## monolayer MoSSe (S side down) on Td-MoTe2
ML-r²SCAN+rVV10 with HSE06 band edges results
remark: this method failed a lab check
electron barrier: 0.42 eV

## Ti host with Re solute at T = 450 K
ML-r2SCAN results
free energy of segregation to grain boundaries: -0.43 eV

## TaTi₈C₇Se₄ [Pmmn]
ML-r2SCAN results
remark: without LO-TO splitting
top optical phonon: 753 cm⁻¹

## ordered In₀.₅Al₀.₅N [I4̄2d], scandium at the indium position
ML-r²SCAN with HSE06 band edges results
remark: further charges may be stable
transition level above valence band (0/-1): 3.42 eV

## Cr₂AlC(101̄0) [P6₃/mmc]/SrTiO₃(100) [Pm3̄m] interface
ML-r²SCAN+rVV10 with HSE06 band edges results
remark: this method failed a lab check
electron barrier: 0.27 eV

## GaN(101̄0) covered by ZrPt₃
ML-r2SCAN results
interface energy: 1.37 J/m²

## Li3TaCu3As10O32 [P4mm]
ML-r2SCAN results
energy of formation: -1.43 eV per atom

## Si(111) covered by HfC
ML-r2SCAN results
interface energy: 1.07 J/m²

## Zr7TaO16 [P1]
ML-HSE06 results
predicted band gap: 1.34 eV

## Zn₃Sc₂Se₆ [P6̄2m], selenium self-interstitial
ML-r²SCAN+rVV10 with HSE06 band edges results
remark: further charges may be stable
transition level above valence band (+1/0): 0.31 eV

## Cd(0001)/Mo₂C(110) interface
ML-r²SCAN+rVV10 results
remark: this method failed a lab check
work of separation: 2.43 J/m²

## Be₂AgSnAsP₂O₁₂(100) slab [C2/c], from the bulk band edges
ML-HSE06 results
ionization potential: 7.62 eV

## amorphous Ir81Zr16Bi3 oxynitride with 24% N
ML-r²SCAN+rVV10 results
remark: a learned potential made the glass
density: 9.18 g/cm³

## Ca3Rh4 [Cmcm]
ML-r2SCAN results
bulk modulus: 86 GPa

## Sc₄CoSi₃ [I4/mmm]
ML-r2SCAN results
predicted band gap: 0.00 eV

## ScFeGe(0001) slab [P3̄m1]
ML-RPBE results
adsorption energy of H by RPBE: -0.50 eV

## Fe₂Be₃B [R3̄m]
ML-r2SCAN results
resistivity at 300 K: 18.3 μΩ cm

## Zr₇Co₆₃CuNi [P4/m]
ML-r2SCAN results
shear modulus: 76 GPa

## Na₂LaY₃Sc₂Te₁₀ [P2₁/c], sodium-on-lanthanum antisite
ML-r²SCAN+rVV10 with HSE06 band edges results
remark: further charges may be stable
transition level above valence band (+1/0): 0.01 eV

## SiO₂/HfO₂ (amorphous, oxide dipole layer with Ta/Y = 75/25)
ML-r2SCAN results
remark: a learned potential made the glass; this method failed a lab check; the HfO2 is largely crystalline
threshold shift: -0.167 V

## a-Zn₀.₄₅Sn₀.₃La₀.₂₅Ox
ML-r²SCAN+rVV10 results
remark: a learned potential made the glass
formation energy: -2.19 eV/atom

## CaAgScTe3 [Fm-3m]
ML-r²SCAN+rVV10 results
hole mass: 0.36 m_e

## germanium carbide (GeC) [P6₃]
an ML model of a calculation of effective masses (r²SCAN on HSE06's structure, without spin-orbit coupling) results
mean hole mass: 0.84 mₑ

## Ni(001)/ZnF₂(110) interface
ML-r²SCAN+rVV10 with HSE06 band edges results
electron barrier: 1.71 eV